# Approximate values from a learned model for possibly hypothetical materials (not calculations)

ML-r2SCAN gives Ta3HgH (P42/mmc) a cohesive energy E$_c$ of 5.26 eV per atom.
ML-r2SCAN predicts that Ce$_3$Ni$_6$Ga$_5$ (#71) has a cohesive energy E$_c$ of 4.41 eV per atom.
ML-r2SCAN predicts that NbCr$_2$ (#164) has a cohesive energy E$_c$ of 4.27 eV per atom.
ML-r2SCAN gives YAl$_2$AuC$_3$ (#63) a cohesive energy E$_c$ of 5.63 eV per atom.